# Neural-network predictions for known or invented materials (not calculations)

Crystal & Symmetry & System & Theory & Four phonon percent of heat carrying phonons scattering \\
\hline
CrVCl$_6$ & R$\bar{3}$ & 300 K & ML-r²SCAN+U & 8 \\
Ba$_2$SrWO$_6$ & I4/m & 300 K & ML-r2SCAN & 26 \\
YInOS$_2$ & P4/nmm & 300 K & ML-r²SCAN+rVV10 & 11 \\
sodium magnesium orthophosphate & P6$_3$ & 300 K & ML-r2SCAN & 25 \\
Ba$_3$Ge$_3$BrO$_8$ & P$\bar{3}$ & 300 K & ML-r2SCAN & 15 \\
MgZnF4 & I41/a & at 300 K & ML-r2SCAN & 15 \\
RbZn2AlO4 & I-42m & at 300 K & ML-r2SCAN & 10 \\
aluminium trifluoride & Pnma & 300 K & ML-r2SCAN & 8 \\
Ba$_2$CoO$_2$Cl$_2$ & I4/mmm & 300 K & ML-r²SCAN+U & 9 \\
DySbTe3 & P2/m & at 300 K & ML-r²SCAN+rVV10 & 6 \\
GdPdO$_2$ & R$\bar{3}$m & 300 K & ML-r2SCAN & 13 \\
ZnO2 & Pa-3 & at 300 K & ML-r2SCAN & 7 \\